ReHgBr$_6$ (P-1, no. 2) by ML-DFT-HSE06 => estimated band gap 2.12 eV
PbMnGeO$_6$ (P4$_2$nm, no. 102) by ML-r2SCAN+U and HSE06 => electronic permittivity 5.81
Mo$_5$ZnN$_8$ (P-6m2, no. 187) by ML-DFT-r2SCAN => shear modulus 111 GPa
Mo$_2$ReO$_6$ (P4$_2$/mnm, no. 136) by ML-r2SCAN+U and PBEsol+U => electronic permittivity 12.1
In0.5625Ga0.4375As/AlAs on InAs(001) by ML-HSE06 with spin–orbit coupling (remark: this method failed a lab check) => electron barrier from the first layer into the second 0.73 eV
Zn$_2$Y$_2$O$_5$ (C2/c, no. 15) by ML-r2SCANh => static dielectric constant 14.2
CaGeSe$_2$ (P2$_1$/c, no. 14) by ML-r2SCAN+rVV10 => shear modulus 22.1 GPa
SrHBr bilayer by ML-r2SCAN+rVV10 (remark: this method failed a lab check) => work of separation 0.320 J/m²
Zn4Se3S (R3m), interstitial C by an ML model of the study of a defect (r2SCAN, against HSE06's band edges) (remark: further charges may be stable) => defect's formation energy in mid-gap, under the growth that favours it 5.05 eV
Na6Be2O5 (P42/mnm) by ML-DFT-HSE06 => electronic permittivity 2.50
(0001) Bi$_3$SbSe$_6$ surface (R3m, no. 160) by ML-r2SCAN+rVV10 => surface energy 0.16 J/m²
ZnPd$_4$Sr$_2$Si$_3$ (P-4m2, no. 115) by ML-DFT-r2SCAN => shear modulus 30.8 GPa
Cu$_4$V$_5$ (I4/mmm, no. 139) by ML-r2SCAN+rVV10, quasi-harmonic to first order => mean linear thermal expansion at 300 K by r2SCAN 10.4 10⁻⁶/K
amorphous Si$_{0.65}$Al$_{0.3}$Y$_{0.05}$O$_{1.15}$N$_{0.45}$ by ML-DFT-r2SCAN (remark: a learned potential made the glass) => static dielectric constant 7.09
ordered TiGe$_{0.5}$Si$_{0.5}$ (Amm2, no. 38), pair of Ge_Si and Si_Ge antisite defects, charge: 0 by ML-DFT-r2SCAN => energy to exchange two nearby atoms -0.04 eV
AlV$_4$Ge$_3$ (R3, no. 146) by ML-r2SCAN+rVV10 => bulk modulus 149 GPa
amorphous Al$_2$O$_3$–SiO$_2$–Ta$_2$O$_5$ (33.6 mol% Al$_2$O$_3$, 60.1 mol% SiO$_2$, 6.3 mol% Ta$_2$O$_5$) by ML-DFT-HSE06 (remark: a learned potential made the glass) => estimated gap with tail states 5.31 eV
Ti3V on amorphous HfO2 by ML-DFT-r2SCAN (remark: a learned potential made the glass) => unrelaxed work of separation 4.18 J/m²
CaZrO3/KNbO3 on KTaO3(001) by an ML model of a dielectric-dependent hybrid with spin–orbit coupling (remark: this method failed a lab check) => hole barrier from the first layer into the second -0.48 eV
Nb dissolved in Au at 400 K by ML-DFT-r2SCAN => free energy of segregation to grain boundaries -0.22 eV
NaTlTe (Pnma, no. 62) by ML-r2SCAN and r2SCAN+rVV10 => electronic permittivity 9.2
(110) LiKSi$_2$I$_2$O$_{12}$ surface (C2/c, no. 15) by ML-DFT-r2SCAN => ionization energy 6.60 eV
Ir(110)/1L-α-In$_2$Se$_3$ (octahedral In down) by ML-r2SCAN+rVV10 => unrelaxed work of separation 2.52 J/m²
C49 ZrSi$_2$(021)/rhombohedral BiAlO$_3$(11-20) stack by ML-r2SCAN+rVV10 with HSE06 band edges (remark: this method failed a lab check) => electron barrier 0.64 eV